formula, space group, method, m_e* (DOS) [m_0]
Bi2O(SO4)2, P-1, ML-r²SCAN, 2.44
orthorhombic PuO2Cl2, Pnma, ML-r²SCAN+U, 12.9
trigonal In2H2BrCl3, P3m1, ML-r²SCAN+rVV10, 0.60
tetragonal BeSr2Si2O7, P-421m, ML-r²SCAN, 0.47
triclinic MnCsO4, P-1, ML-r²SCAN, 14.1
monoclinic C12H18Br2, P21/c, ML-r²SCAN+rVV10, 4.0
ScTiLu2O6, R3, ML-r²SCAN+U, 9.0
cubic CeK2TeO6, Fm-3m, ML-r²SCAN, 31
tetragonal Cu2Nd2Sr4O9, P-4n2, ML-r²SCAN, 4.2
monoclinic ZrGa2O5, P21/c, ML-r²SCAN, 0.41
trigonal Nb2CaBe3O9, P-3m1, ML-r²SCAN, 1.78
trigonal TiHfSr3GeO9, P3m1, ML-r²SCAN, 3.2